According to ML-r²SCAN+U, Sr2LaCoO5 in Pna21 has a hole mass of 13.5 m_e.
At the ML-r2SCAN level, AcCa2N4Ta in Pmn2_1, No. 31 shows a hole mass of 2.10 m_e.